Estimates, from a fitted model

Each compound, then its ML-estimated volume modulus [gigapascals]
SmYO3, 150
NdBCO5, 110
CaYb2Fe2O7, 160
BaK2Ni(VO4)2, 58
CeRhSe, 90
Ba3MoNbO7.65S0.85, 71
SnGeSe, 43
Ta0.8W0.2B (Cmcm), 310
Nd0.9Hf0.1, 36
MgSmO3, 150
CuClF, 28
Tl6H8N4O, 17
MgFe0.0001Ni0.0049Ag0.965Sb0.99, 54
Ti4CoSe8, 67
Ce1.2Gd0.8O3, 130
Bi1.96Sb0.04Se3 (R-3m), 42